Values estimated by a neural network for possibly hypothetical materials:

We ran ML-r²SCAN+U on LaMn2AgB3Pt3O12 in R-3 and found that its hole mass is 6.4 m_e.
When Fr2Cs2GdSeCl12 in I4/mmm is calculated with ML-r²SCAN+rVV10, the hole mass is 5.5 m_e.
When Ac2WN4 in C2/m is calculated with ML-r2SCAN, the hole mass is 1.57 m_e.
When AgAl5Se8 in F-43m is calculated with ML-r2SCAN, the hole mass is 0.99 m_e.
We ran ML-r²SCAN+rVV10 on Cs6Y2Zr3Se6S6 in C222 and found that its hole mass is 1.09 m_e.
When SrSbO2Cl in P21/m is calculated with ML-r2SCAN, the hole mass is 1.74 m_e.
We ran ML-r²SCAN+rVV10 on ErNiSb in F-43m and found that its hole mass is 0.322 m_e.
We ran ML-r2SCAN on Cs2Pt(CN)4I2 in C2/c and found that its hole mass is 2.54 m_e.
When Mg2VO2(BO3) in Pbam is calculated with ML-r²SCAN+U, the hole mass is 9.1 m_e.
When Sc2Be4Ni2O9 in P-1 is calculated with ML-r²SCAN+U, the hole mass is 4.8 m_e.
When O12H28N6NiS2 in P-1 is calculated with ML-r²SCAN+rVV10, the hole mass is 22.7 m_e.
When AgBiOTe in P4/nmm is calculated with ML-r2SCAN, the hole mass is 0.40 m_e.
We ran ML-r²SCAN+rVV10 on Sr8LaSn2P9 in C222_1 and found that its hole mass is 0.78 m_e.
When Ru(SCN)2 in C2/m is calculated with ML-r2SCAN, the hole mass is 1.59 m_e.
When CsCrP2Se3S4 in C2 is calculated with ML-r²SCAN+rVV10, the hole mass is 3.9 m_e.
When PuTiO3Br in C2/m is calculated with ML-r2SCAN, the hole mass is 36 m_e.